Every entry in this file is a machine-learned estimate of what the listed functional would return, not a calculated or measured result. Some random noise has been added.

For the binding energy (positive if they attract) (between neutral defects) of a pair made of As at the Ga position and Sb at the N position (AsGa–SbN) in alpha-GaN, ML-predicted DFT-HSE06 yields 0.7 eV.
ML-predicted DFT-HSE06 puts the complex binding energy (neutral pair from neutral constituents, energy released on pairing) for Y on Si's site next to interstitial Co in ZrSiO4 (I41/amd) at 6.10 eV.
Estimated binding energy (positive if they attract) (between neutral defects) for the Na-Mn pair (Na_Si–Mn_Hf) in HfSiO₄ (I4₁/amd) (ML-predicted DFT-HSE06): about 2.66 eV.
Result for a nearest-neighbor Sb_As–Au_Al pair in aluminum arsenide (AlAs), ML-predicted DFT-HSE06 level, binding energy of the complex (neutral defects, energy cost of separating the pair): 0.42 eV.
For the La–Br complex (La_Zn–Br_Se) in ZnSe, ML-predicted DFT-HSE06 gives the E_b (energy released on pairing) for neutral pair from neutral constituents as 0.6 eV.
For the binding energy (positive if they attract) (between neutral defects) of a silver–hafnium defect pair (Ag_i–Hf_i) in cubic boron arsenide, ML-predicted DFT-HSE06 yields about 1.4 eV.
Within ML-predicted DFT-HSE06, the binding energy E$_b$ for neutral pair from neutral constituents (isolated defects minus complex) for Bi substituting for Se neighboring S substituting for Se in zinc-blende ZnSe (F-43m, No. 216) comes to about 0.3 eV.
Using ML-predicted DFT-HSE06, we find that the binding energy (positive if they attract) (between neutral defects) for Cl on N's site next to interstitial B in BN (F-43m) is about -0.50 eV.
For S substituting for O paired with Sr substituting for In in Ga1 In1 O4 Zn1 (P2/m, no. 10, ordered alloy phase), the binding energy E_b (neutral defects, energy cost of separating the pair) at the ML-predicted DFT-HSE06 level of theory is 0.5 eV.
Applied to strontium at the boron position next to vanadium at the boron position in zinc-blende boron nitride, ML-predicted DFT-HSE06 gives the binding energy (neutral defects, positive = bound) as 4.11 eV.
The entry for a substitutional Al impurity at the Ga site complexed with a substitutional Si impurity at the O site (Al_Ga–Si_O) in monoclinic gallium(III) oxide records the ML-predicted DFT-HSE06 binding energy (positive if they attract) (between neutral defects) as -0.69 eV.
The ML-predicted DFT-HSE06 data give the E_bind (neutral pair from neutral constituents, isolated defects minus complex) for the C–Cl complex (C(i)–Cl(O)) in quartz-type germanium dioxide as about 1.31 eV.
Checked the ML-predicted DFT-HSE06 association energy for neutral pair from neutral constituents (> 0 is attractive) for the complex formed by the Sc interstitial and the vanadium interstitial in 3C-silicon carbide (F$\bar{4}$3m) and got about 2.35 eV.
Next is Ge on B's site next to S on As's site in cubic BAs (F-43m), where ML-predicted DFT-HSE06 puts the binding energy (neutral pair from neutral constituents, > 0 is attractive) at 0.98 eV.
For the vacancy–germanium complex (VO–GeAl) in rhombohedral lanthanum aluminate (R-3c), the binding energy Eb (neutral defects, energy released on pairing) expected from ML-predicted DFT-HSE06 is 0.92 eV.
The entry for a vacancy–Cr defect pair (Vac_O–Cr_In) in InGaZnO4 (P2/m, atomically ordered alloy) records the ML-predicted DFT-HSE06 binding energy (positive if they attract) (between neutral defects) as -0.3 eV.
